# A fitted model's guesses for real and hypothetical materials

[ML-r²SCAN+rVV10, from the Fermi surface] monoclinic CoSi4Ni3Pt9 in Cm: average plasma frequency = 3.11 eV
[ML-r2SCAN meta-GGA] orthorhombic ScSbO4 in Pnc2, Sc–Sb exchange defect, charge: 0: total energy change on exchanging the positions of two nearby atoms = 1.00 eV
[ML-r²SCAN with hybrid band edges] WSe2 monolayer–Al0.9Nb0.1O1.6 interface (remark: a learned potential made the glass; this method failed a lab check): conduction band offset (Al0.9Nb0.1O1.6 minus WSe2) = 1.01 eV
[ML-r²SCAN+rVV10 with HSE06 band edges] ZrS2 monolayer contacted by ZrSiTe (remark: this method failed a lab check): Schottky barrier Φn = 0.29 eV
[ML-r²SCAN+rVV10] tetragonal Mo4YC4 in I4/m: shear modulus G = 131 GPa
[ML-r2SCAN meta-GGA] rhombohedral Hf12Sc4Co19BW16 in R-3m: shear modulus G = 98 GPa
[ML-r2SCAN meta-GGA] Ba2Al2Se5 in Pbca: r2SCAN-calculated ε_inf = 5.09
[ML-r2SCAN meta-GGA] Ge6PtSb2 in P-62m: unscreened plasma frequency = 4.64 eV
[ML-r²SCAN+U] high-temperature clinopyroxene CrLiSi2O6 (remark: without LO-TO splitting): top zone-centre optical mode = 1095 1/cm
[ML-r²SCAN+rVV10 with HSE06 band edges] monolayer arsenene on Pb(100) (remark: this method failed a lab check): Schottky barrier Φn = 0.62 eV
[ML-r²SCAN with hybrid band edges] GaN–Sm0.8Ti0.2O1.6 interface (remark: a learned potential made the glass; this method failed a lab check; 4f levels left out): conduction band offset (Sm0.8Ti0.2O1.6 minus GaN) = 1.43 eV
[ML-r²SCAN with hybrid band edges] 4H-SiC–Hf0.5Si0.5O1.45N0.36 interface (remark: a learned potential made the glass; this method failed a lab check): conduction band offset (Hf0.5Si0.5O1.45N0.36 minus 4H-SiC) = 1.35 eV